Machine-learning estimates for known or invented materials (not calculations).

Zr₅NSb₃ (#193); ML-DFT (r2SCAN); predicted band gap Eg: 0.00 eV
HfSc₂P₃ (#119); ML-DFT (r2SCAN); incompressibility: 119 GPa
Na₃RbK₈B₄P₈ (#13); ML-DFT (r2SCAN); effective mass of holes: 3.19 m₀
TiTcS4 (C2/m); ML-DFT (r2SCAN); predicted band gap Eg: 0.27 eV
interface of β-Al₁.₅Ga₀.₅O₃ with β-Al₁.₂₅Ga₀.₇₅O₃, pseudomorphic on β-AlGaO₃(001); an ML model of a dielectric-dependent hybrid + spin-orbit coupling (remark: this method failed a lab check); ΔEv (β-Al₁.₅Ga₀.₅O₃ relative to β-Al₁.₂₅Ga₀.₇₅O₃): -0.09 eV
AgGeCl₃ (#1); ML-r2SCAN+rVV10; predicted band gap Eg: 3.13 eV
crystalline HfTiC₂ deposited on a-SiO₂; ML-DFT (r2SCAN) (remark: a learned potential made the glass; this method failed a lab check); WF_eff: 4.47 eV
Ca3Cu2Zn2As4 (P-3m1), Mg on Cu's site; ML-hybrid DFT (HSE06) (remark: further charges may be stable); (+/0) defect level above the top of the valence band: 0.64 eV
Mg₅Ba₃ (#63), neutral vacancy on the Ba sublattice, Ba-rich growth conditions; ML-DFT (r2SCAN); formation enthalpy: 1.42 eV
Fm-3m MgO(100) on P42/mnm SnO2(100); ML-r2SCAN+rVV10 (remark: this method failed a lab check); work of separation per unit area: 1.10 J/m^2
HfInNa₃O₅ (#157); ML-DFT (r2SCAN); predicted band gap Eg: 3.06 eV
a-Ge₀.₆₅Y₀.₃₅O₁.₈₂; ML-hybrid DFT (HSE06) (remark: a learned potential made the glass); predicted Eg (with band tails): 4.79 eV
MgCa (#129), (1 0 2) surface plane; ML-DFT (r2SCAN); work function φ: 3.12 eV
PdNiF₆ (#148), (011̄2) surface plane, from the bulk band edges; ML-DFT (r2SCAN); VBM depth below vacuum: 9.37 eV
interface of Ge₀.₈₇₅Sn₀.₁₂₅ with Si₀.₄₆₈₇₅Ge₀.₅₃₁₂₅, pseudomorphic on GaP(001); ML-HSE06 + spin-orbit coupling (remark: this method failed a lab check); ΔEv (Ge₀.₈₇₅Sn₀.₁₂₅ relative to Si₀.₄₆₈₇₅Ge₀.₅₃₁₂₅): 0.77 eV
CrRb₂S₃ (#12); an ML model of an optimally tuned hybrid with spin-orbit coupling; predicted band gap Eg: 2.58 eV
a-As₀.₀₉Te₀.₃₁Se₀.₆; ML-r2SCAN+rVV10 (remark: a learned potential made the glass); ρ: 4.85 g/cm3
Y3ZrO (Pm-3m); ML-DFT (r2SCAN); intraband plasma frequency: 2.78 eV
Ga2O2Se (Cmc21); ML-hybrid DFT (HSE06); predicted band gap Eg: 2.58 eV
tetragonal zinc phosphide (100) grown on cubic zinc selenide (110); ML-r2SCAN+rVV10 with HSE06 band edges; ΔEv (Zn₃P₂ relative to ZnSe): 1.00 eV
a-Be₀.₇Sr₀.₃O/4H-SiC; ML-r2SCAN with hybrid band edges (remark: a learned potential made the glass; this method failed a lab check); ΔEc (Be₀.₇Sr₀.₃O₁ relative to 4H-SiC): 0.84 eV
In0.4375Ga0.5625As0.875P0.125/In0.375Al0.625P on InP(110); ML-HSE06 + spin-orbit coupling (remark: this method failed a lab check); ΔEv (In₀.₄₃₇₅Ga₀.₅₆₂₅As₀.₈₇₅P₀.₁₂₅ relative to In₀.₃₇₅Al₀.₆₂₅P): 0.54 eV
β-titanium, Ti diffusion via vacancies, path: the easiest; ML-r2SCAN on a learned potential's paths; activation barrier for hopping: 0.32 eV
Y₂Sb (#139), (2 1 1) surface plane; an ML model of the study of adsorption in HSE06 (starting from r2SCAN's structures); hybrid-DFT (HSE06) adsorption energy for *O: -3.58 eV
Ag₅Pd₆S (#13), (0 1 0) surface plane; an ML model of the study of adsorption in HSE06+D4 (starting from r2SCAN's structures); ΔE_O* (HSE06+D4): 1.80 eV
ScMgSb (#1); ML-DFT-PBEsol; modulus of rigidity: 31.6 GPa
a-Si₀.₆₆Y₀.₃₄O₁.₈₃; ML-r2SCAN with HSE06's shift (remark: a learned potential made the glass; this method failed a lab check); predicted E_Tauc: 6.52 eV
Gd₉Te₄As₈ (#220); ML-DFT (r2SCAN); predicted band gap Eg: 0.00 eV
(C₆H₁₆O₂S₂)(HI₂O₆)(IO₃) (#4); ML-r2SCAN+rVV10; predicted band gap Eg: 3.28 eV
BaCoS (#14); ML-DFT (r2SCAN); incompressibility: 49.9 GPa
Ba₄GeSiAs₈ (#82); ML-r2SCAN+rVV10; predicted band gap Eg: 0.89 eV
amorphous Al44Hf30Pb26 oxide; ML-r2SCAN+rVV10 (remark: a learned potential made the glass); ρ: 6.89 g/cm3